ML-r2SCAN with hybrid band edges predicts that Al<sub>0.5</sub>Pr<sub>0.5</sub>O<sub>1.29</sub>N<sub>0.14</sub> on a 4H-SiC substrate (remark: a learned potential made the glass; this method failed a lab check; 4f levels left out) has a conduction-edge offset (barrier for electrons) of 0.61 eV.
ML-r2SCAN with hybrid band edges predicts that La<sub>0.8</sub>Y<sub>0.2</sub>O<sub>1.09</sub>N<sub>0.27</sub> on an InGaAs<sub>2</sub> substrate (remark: a learned potential made the glass; this method failed a lab check) has a conduction-edge offset (barrier for electrons) of 1.91 eV.
ML-r2SCAN with hybrid band edges gives amorphous Ta0.6La0.4O1.8N0.2 on InAlAs2 (remark: a learned potential made the glass; this method failed a lab check) a conduction-edge offset (barrier for electrons) of 1.32 eV.
ML-r2SCAN with hybrid band edges gives ZnO on a ML WSe<sub>2</sub> substrate (remark: a learned potential made the glass; this method failed a lab check) a conduction-edge offset (barrier for electrons) of -0.29 eV.
ML-r2SCAN with hybrid band edges gives Zn<sub>0.6</sub>Hf<sub>0.4</sub>O<sub>1.4</sub> on a Ge substrate (remark: a learned potential made the glass; this method failed a lab check) a conduction-edge offset (barrier for electrons) of 1.47 eV.
ML-r2SCAN with hybrid band edges predicts that Zr<sub>0.7</sub>Hf<sub>0.3</sub>O<sub>1.22</sub>N<sub>0.52</sub> on a ML MoSe<sub>2</sub> substrate (remark: a learned potential made the glass; this method failed a lab check) has a conduction-edge offset (barrier for electrons) of 1.20 eV.
ML-r2SCAN with hybrid band edges predicts that Dy<sub>0.7</sub>Al<sub>0.3</sub>O<sub>0.91</sub>N<sub>0.39</sub> on a 4H-SiC substrate (remark: a learned potential made the glass; this method failed a lab check; 4f levels left out) has a conduction-edge offset (barrier for electrons) of 0.03 eV.
ML-r2SCAN with hybrid band edges gives Hf<sub>x</sub>Ti<sub>1−x</sub>O<sub>2</sub> (x = 0.6) on an InP substrate (remark: a learned potential made the glass; this method failed a lab check) a conduction-edge offset (barrier for electrons) of 1.82 eV.
ML-r2SCAN with hybrid band edges predicts that amorphous Zr0.7Ta0.3O2.15 on 4H-SiC (remark: a learned potential made the glass; this method failed a lab check) has a conduction-edge offset (barrier for electrons) of 0.31 eV.
ML-r2SCAN with hybrid band edges predicts that amorphous Lu0.7Nb0.3O1.8 on Ga2AsSb (remark: a learned potential made the glass; this method failed a lab check) has a conduction-edge offset (barrier for electrons) of 1.91 eV.
ML-r2SCAN with hybrid band edges predicts that Al<sub>0.9</sub>Si<sub>0.1</sub>O<sub>0.94</sub>N<sub>0.4</sub> on a ML MoSe<sub>2</sub> substrate (remark: a learned potential made the glass; this method failed a lab check) has a conduction-edge offset (barrier for electrons) of 1.56 eV.
ML-r2SCAN with hybrid band edges gives Tb<sub>0.9</sub>Ga<sub>0.1</sub>O<sub>1.5</sub> on a GaN substrate (remark: a learned potential made the glass; this method failed a lab check; 4f levels left out) a conduction-edge offset (barrier for electrons) of 1.22 eV.
ML-r2SCAN with hybrid band edges predicts that B<sub>0.5</sub>P<sub>0.5</sub>O<sub>1.71</sub>N<sub>0.19</sub> on a GaN substrate (remark: a learned potential made the glass; this method failed a lab check) has a conduction-edge offset (barrier for electrons) of 4.66 eV.
ML-r2SCAN with hybrid band edges gives GaTaO<sub>4</sub> on a GaN substrate (remark: a learned potential made the glass; this method failed a lab check) a conduction-edge offset (barrier for electrons) of 1.56 eV.
ML-r2SCAN with hybrid band edges gives amorphous Al0.9La0.1O0.91N0.39 on GaN (remark: a learned potential made the glass; this method failed a lab check) a conduction-edge offset (barrier for electrons) of 1.95 eV.
ML-r2SCAN with hybrid band edges predicts that La<sub>0.9</sub>Sc<sub>0.1</sub>O<sub>1.5</sub> on a 4H-SiC substrate (remark: a learned potential made the glass; this method failed a lab check) has a conduction-edge offset (barrier for electrons) of 0.14 eV.
ML-r2SCAN with hybrid band edges gives Tm<sub>0.6</sub>Ga<sub>0.4</sub>O<sub>1.5</sub> on a GaN substrate (remark: a learned potential made the glass; this method failed a lab check; 4f levels left out) a conduction-edge offset (barrier for electrons) of 1.07 eV.
ML-r2SCAN with hybrid band edges gives V<sub>2</sub>O<sub>5</sub> on a 4H-SiC substrate (remark: a learned potential made the glass; this method failed a lab check) a conduction-edge offset (barrier for electrons) of -0.14 eV.
ML-r2SCAN with hybrid band edges gives amorphous Tb0.8Si0.2S1.6 on SiGe (remark: a learned potential made the glass; this method failed a lab check; 4f levels left out) a conduction-edge offset (barrier for electrons) of 1.47 eV.
ML-r2SCAN with hybrid band edges gives amorphous Mg0.7Ga0.3O1.15 on monolayer WSe2 (remark: a learned potential made the glass; this method failed a lab check) a conduction-edge offset (barrier for electrons) of 1.48 eV.
ML-r2SCAN with hybrid band edges predicts that amorphous B0.8Mg0.2O1.4 on 4H-SiC (remark: a learned potential made the glass; this method failed a lab check) has a conduction-edge offset (barrier for electrons) of 2.80 eV.
ML-r2SCAN with hybrid band edges predicts that Si<sub>0.8</sub>Tm<sub>0.2</sub>O<sub>1.9</sub> on a GaN substrate (remark: a learned potential made the glass; this method failed a lab check; 4f levels left out) has a conduction-edge offset (barrier for electrons) of 3.56 eV.
ML-r2SCAN with hybrid band edges gives Ta<sub>0.7</sub>B<sub>0.3</sub>O<sub>2.2</sub> on a GaN substrate (remark: a learned potential made the glass; this method failed a lab check) a conduction-edge offset (barrier for electrons) of 1.44 eV.
ML-r2SCAN with hybrid band edges predicts that amorphous Er0.6P0.4O1.7 on Si (remark: a learned potential made the glass; this method failed a lab check; 4f levels left out) has a conduction-edge offset (barrier for electrons) of 2.68 eV.
ML-r2SCAN with hybrid band edges predicts that amorphous Zn2N2O7 on 4H-SiC (remark: a learned potential made the glass; this method failed a lab check) has a conduction-edge offset (barrier for electrons) of 0.93 eV.
ML-r2SCAN with hybrid band edges gives Ga<sub>0.6</sub>P<sub>0.4</sub>O<sub>1.16</sub>N<sub>0.5</sub> on a ML WSe<sub>2</sub> substrate (remark: a learned potential made the glass; this method failed a lab check) a conduction-edge offset (barrier for electrons) of 0.48 eV.
ML-r2SCAN with hybrid band edges predicts that La<sub>0.7</sub>Hf<sub>0.3</sub>O<sub>1.65</sub> on a 4H-SiC substrate (remark: a learned potential made the glass; this method failed a lab check) has a conduction-edge offset (barrier for electrons) of 0.38 eV.
ML-r2SCAN with hybrid band edges predicts that Ho<sub>2</sub>O<sub>3</sub> on a Si substrate (remark: a learned potential made the glass; this method failed a lab check; 4f levels left out) has a conduction-edge offset (barrier for electrons) of 1.48 eV.
ML-r2SCAN with hybrid band edges gives Hf<sub>0.9</sub>Mg<sub>0.1</sub>O<sub>1.9</sub> on a Ga<sub>2</sub>AsP substrate (remark: a learned potential made the glass; this method failed a lab check) a conduction-edge offset (barrier for electrons) of 1.73 eV.
ML-r2SCAN with hybrid band edges predicts that MgO<sub>0.61</sub>N<sub>0.26</sub> on an InGaAs<sub>2</sub> substrate (remark: a learned potential made the glass; this method failed a lab check) has a conduction-edge offset (barrier for electrons) of 1.35 eV.
ML-r2SCAN with hybrid band edges predicts that amorphous Ta0.6Ge0.4O2.3 on 3C-SiC (remark: a learned potential made the glass; this method failed a lab check) has a conduction-edge offset (barrier for electrons) of 1.51 eV.
ML-r2SCAN with hybrid band edges predicts that As<sub>2</sub>Zr<sub>2</sub>O<sub>9</sub> on a Si substrate (remark: a learned potential made the glass; this method failed a lab check) has a conduction-edge offset (barrier for electrons) of 1.39 eV.